Estimates, from a fitted model

Columns: ML-estimated a lattice parameter [Å]; ML-estimated maximum zone-centre phonon frequency [cm⁻¹]; ML-estimated formation enthalpy [eV/at.]; ML-estimated thermal conductivity [W/m·K]; ML-estimated Young's modulus [GPa]
YMnPO [P4/nmm], 3.90 510 -2.18 4.7 100
La2Na0.52Mg0.48O4 [I4/mmm], 5.74 640 -3.39 1.8 150
Sr4As2S [I4/mmm], 5.48 290 -1.57 1.2 65
MnRuBi [P-62m], 6.6 230 -0.01 7.9 100
Ho3Co13B2 [P6/mmm], 4.90 460 -0.28 18 170
LaCo2H2 [I4/mmm], 3.79 940 -0.36 17 110
RuAlP2 [P63/mmc], 3.83 470 -0.63 18 190
Ba3Fe2I2O5 [I213], 5.55 640 -2.33 2.0 61
Ag0.9Lu0.1 [Fm-3m], 8.2 170 -0.13 100 80
Pr2SiPd2 [P4/mbm], 7.8 260 -0.92 8 78
LaAg0.1Ni0.9Sb2 [P4/nmm], 4.53 190 -0.83 11 100
SmTiBC [P4/nmm], 3.46 850 -0.73 22 200
TaPtMn2 [Fm-3m], 5.59 220 -0.41 14 210
Cs4Tl2Au7 [R-3m], 7.1 140 -0.30 10 26
Fe0.87Ni2.13P [I-4], 10.3 410 -0.47 3.9 180
FeHg(SCN)4 [I-4], 11.0 2100 0.20 1.8 21